Estimated by a model fitted to DFT

According to ML-estimated r2SCAN+rVV10, a Ta2Si(112)/ZnO(11-20) junction (remark: this method failed a lab check: work of separation) has a work of separation (WoS) of 2.99 J/m2. At the ML-estimated r2SCAN+rVV10 level, a NdS2(010)/ZnAl2O4(100) junction shows a work of separation (WoS) of 1.85 J/m2. According to ML-estimated r2SCAN+rVV10, Ibam V6Si5(011) on Pnma Co2Si(101) has a work of separation (WoS) of 4.71 J/m2. According to ML-estimated r2SCAN+rVV10, a Zr5Te4(100)/SnSb2Te4(0001) junction (remark: this method failed a lab check: work of separation) has a work of separation (WoS) of 0.38 J/m2. At the ML-estimated r2SCAN+rVV10 level, a TiSi(110)/Ba4Sb2O(001) junction (remark: this method failed a lab check: work of separation) shows a work of separation (WoS) of 0.97 J/m2. According to ML-estimated r2SCAN+rVV10, I4/mcm CuAl2(211) on Fm-3m HoTe(100) has a work of separation (WoS) of 1.4 J/m2. At the ML-estimated r2SCAN+rVV10 level, ZrSiO4(100) (zircon structure) covered by Sr(001) (remark: this method failed a lab check: a work of adhesion's change between two substrates) shows an interfacial cleavage energy of 1 J/m2. According to ML-estimated r2SCAN+rVV10, I41/amd YSi2(001) on P4/mmm PdHg(101) has a work of separation (WoS) of 2.22 J/m2. According to ML-estimated r2SCAN+rVV10, an Y2BiO2(103)/ThN(100) junction has a work of separation (WoS) of 1.63 J/m2. According to ML-estimated r2SCAN+rVV10, Pm-3m TbMg(100) on Pm-3m ThRh3(110) has a work of separation (WoS) of 4.03 J/m2. According to ML-estimated r2SCAN+rVV10, a MoSi2(001)/HoMg(110) junction has a work of separation (WoS) of 3.22 J/m2. According to ML-estimated r2SCAN+rVV10, a Mo5Si3(100)/fcc Co(111) junction has a work of separation (WoS) of 4.54 J/m2.